Properties predicted by machine learning for materials that may not exist (not calculations)

| compound | space group | case | theory | remark | E_vac − E_VBM [eV] |
|---|---|---|---|---|---|
| Bi2FeGaO6 | R3 | (0001) surface | ML-GGA-PBEsol | - | 4.53 |
| ordered Mg0.75Cd0.25Te | Pmn21 | (010) facet | ML-r²SCAN | - | 6.03 |
| neodymium(III) tungstate | Pbcn | (110) facet | ML-r²SCAN | 4f levels left out | 7.72 |
| ZnScGaTiO6 | P2/m | (110) facet | ML-r²SCAN | - | 6.80 |